These calculated values have been blurred a little, so none is exact

Calculations on tantalum replacing a hafnium atom beside a scandium atom occupying a hafnium site in HfO2 (Pca21) with approximate HSE06 (remark: some electrons of Sc_Hf–Ta_Hf(-4) may be the host's own) yield a thermodynamic charge transition level (-2/-4) from the valence band of 5.52 eV.
With approximate HSE06, we obtain for Ca on the Ga site next to N replacing an O atom in β-Ga2O3 (C2/m) (remark: Ca_Ga–N_O(+1) has rearranged away from the named sites; the host may rearrange around Ca_Ga–N_O(+1)) a +1/-1 level relative to the VBM of 2.56 eV.
Calculations on one C atom in place of a host N atom next to Si on the N sublattice in β-Si3N4 (P63/m) with approximate HSE06 (remark: the host may rearrange around C_N–Si_N(+4); C_N–Si_N(+4) may not be converged; the host may rearrange around C_N–Si_N(+2)) yield a transition level above valence band (+4/+2) of 0.13 eV.
With approximate HSE06, we obtain for the nearest-neighbour configuration of Sc at a site normally held by Ga and P at a site normally held by N in wurtzite GaN (remark: P_N–Sc_Ga(+6) can rearrange into a lower defect; P_N–Sc_Ga(+6) may not be converged) a ε(+6/+1) referenced to the valence band edge of 0.3 eV.
Calculations on the first-neighbour pair formed by B occupying one Si site and a vacancy on the O sublattice in sinoite (Si2N2O) with approximate HSE06 (remark: the host may rearrange around B_Si–v_O(-3); B_Si–v_O(-3) may not be converged; at or just beyond a band edge in HSE06) yield a transition level above valence band (-1/-3) of 6.95 eV.
Calculations on one N atom in place of a host O atom and the P_Si substitutional defect side by side in hafnon, HfSiO4 with approximate HSE06 yield a +1/0 ionization level above the VBM of 1.77 eV.
With approximate HSE06, we obtain for the Mg_Si-Cu_i pair in low quartz (SiO2) (remark: Mg_Si–Cu_i(+1) can rearrange into a lower defect; Mg_Si–Cu_i can rearrange into a lower defect) a position of the +2/+1 level above the VBM of -0.13 eV.
With approximate HSE06, we obtain for a complex of interstitial H and one N atom in place of a host C atom at nearest-neighbour separation in 4H-SiC (P63mc) a ε(+2/0) − E_V of 1.53 eV.
Calculations on Nb substituting for Zr paired with Si on the Zr site in monoclinic ZrO2 with approximate HSE06 yield a thermodynamic charge transition level (0/-1) from the valence band of 4.56 eV.
Calculations on P at a C site paired with Si in place of one C atom in diamond with approximate HSE06 (remark: the host may rearrange around P_C–Si_C(-3)) yield a -1/-3 thermodynamic level (from VBM) of 4.95 eV.
With approximate HSE06, we obtain for Al on Si's site next to Te on Si's site in diamond cubic Si (Fd-3m) a (+1/0) level measured from the valence band maximum of 1.25 eV.